# Estimates from a network trained on simulations for materials that may not exist (not first-principles results)

Compound & Space group & Method & Effective mass of a hole (m*_h) [mₑ] \\
\hline
PbGe2F6 & C2/c, no. 15 & ML-r²SCAN+U & 2.83 \\
Sc3BSe6 & Pnma, no. 62 & ML-r²SCAN+rVV10 & 0.75 \\
Rb2Gd2PuS6 & R3m & ML-r²SCAN+rVV10 & 1.85 \\
SnFe3B4C12O28 & P-1, no. 2 & ML-r²SCAN & 37 \\
Zn6Mg6Si5O22 & Fm-3m, no. 225 & ML-r²SCAN & 4.4 \\
C7H5F2NO2 & P212121, no. 19 & ML-r²SCAN+rVV10 & 10.0 \\
VMgBaF6 & P-1, no. 2 & ML-r²SCAN+U & 38 \\
CaSiF6·2H2O & P21/c, no. 14 & ML-r²SCAN & 21.0 \\
AlLiRb2As2 & Ibam, no. 72 & ML-HSE06+SOC & 0.99 \\
ScMgLiTeO6 & R3, no. 146 & ML-r²SCAN & 5.4 \\
W2ScTlO8 & C2/c, no. 15 & ML-r²SCAN & 2.51 \\
SrK6Br8 & Fm-3m, no. 225 & ML-r²SCAN+rVV10 & 5.8 \\